Predictions of a model fitted to DFT for real and hypothetical materials (not calculations):

[ML-DFT (r2SCAN)] CrMoTa₄ (P4/mmm, no. 123): reflectivity for light of wavelength 633 nm = 55 %